Properties predicted by machine learning for materials that may not exist (not calculations).

* Ru(0001) on SrF2(111) (fluorite structure): ML-r2SCAN+rVV10 (remark: this method failed a lab check) work of separation 0.6 J/m²
* In(101) on TiAl-ended Ti3AlN(001) (antiperovskite structure): ML-r2SCAN+rVV10 (remark: this method failed a lab check) work of separation 2.0 J/m²
* N-terminated TaN (10−12) (tungsten carbide type)/CuAu (101) interface: ML-r2SCAN+rVV10 (remark: this method failed a lab check) work of separation 1.6 J/m²
* orthorhombic perovskite-structured NaTaO<sub>3</sub> (001)/Ag (111) interface: ML-r2SCAN+rVV10 (remark: this method failed a lab check) work of separation 0.6 J/m²
* C (0001) (graphite type)/Al (001) interface: ML-r2SCAN+rVV10 (remark: this method failed a lab check) work of separation 0.3 J/m²
* α-MoB-structured MoB (112)/Rh (001) interface: ML-r2SCAN+rVV10 (remark: this method failed a lab check) work of separation 5.1 J/m²
* niobium monoxide-structured NbO (110)/Mg (0001) interface: ML-r2SCAN+rVV10 (remark: this method failed a lab check) work of separation 2.1 J/m²
* B-type pentoxide-structured Ta<sub>2</sub>O<sub>5</sub> (111)/Mo (110) interface: ML-r2SCAN+rVV10 (remark: this method failed a lab check) work of separation 1.9 J/m²
* Al-terminated 211 MAX-structured Ti<sub>2</sub>AlC (0001)/Ce (001) interface: ML-r2SCAN+rVV10 (remark: this method failed a lab check) work of separation 2.6 J/m²
* Na(110) on NaCl(110) (rock salt structure): ML-r2SCAN+rVV10 (remark: this method failed a lab check) work of separation 0.3 J/m²
* MnP-structured NiSi (011)/Nb (110) interface: ML-r2SCAN+rVV10 (remark: this method failed a lab check) work of separation 4.0 J/m²
* K2NiF4-structured Sr<sub>2</sub>TiO<sub>4</sub> (001)/Co (0001) interface: ML-r2SCAN+rVV10 (remark: this method failed a lab check) work of separation 1.1 J/m²